Rough figures, taken from calculations and perturbed at random.

Turning to monolayer MgAl2Se4 stacked on monolayer HgI2, the approximate r2SCAN+rVV10 with HSE06 band edges electron barrier from the lower sheet into the upper amounts to 0.82 eV.
The approximate r2SCAN prediction for the segregation energy (from the interior of In0.5Al0.5As) of nitrogen substituted for arsenic at the interface of In0.5Al0.5As grown on In0.5Ga0.5As(001) (0.72 x 10^14 cm^-2) is about 0.0 eV.
Within approximate r2SCAN, the unrelaxed work of separation for largely disordered NiTi deposited on a-ZrO2 (remark: a learned potential made the glass) comes to 3.68 J/m².
System: diffusion of the Ti_Sn-V_Sn complex in rutile SnO2 (P4_2/mnm, tetragonal, 4- charge state); functional: approximate r2SCAN; top of the highest hop in which the guest moves: 2.18 eV.
Method: approximate r2SCAN; property: partition energy (inside AlN less inside GaN); structure: Cu as an interstitial at the interface of AlN on GaN(0001) (2.85×10¹⁴ per cm²); value: about 0.81 eV.
Q: What is the approximate HSE06 + SOC hole barrier from the first layer into the second for the Hg0.25Cd0.75Se0.375Te0.625/Cd0.625Mg0.375Se0.0625Te0.9375 interface (substrate: CdTe(001))? A: about 0.32 eV.
Note on monolayer HfS3 stacked on monolayer SnS2 (remark: this method failed a lab check: barrier for holes): hole barrier from the lower sheet into the upper with approximate r2SCAN+rVV10 with HSE06 band edges is -1.22 eV.
Approximate HSE06 + SOC electron barrier from the first layer into the second for the In0.125Al0.875As0.875P0.125/InP interface (substrate: InP(001)): about -0.24 eV.
For Ni on amorphous HfSiO4 (remark: a learned potential made the glass), the approximate r2SCAN unrelaxed work of separation is about 0.9 J/m².
